Formula & Symmetry & Method & Shear elastic modulus [GPa] \\
\hline
C2 Ni2 Sc1 Sr1 & P-4m2 & ML-GGA-PBEsol & 53 \\
Ca1 Cd1 Se2 & R-3m & ML-r2SCAN+rVV10 & 31 \\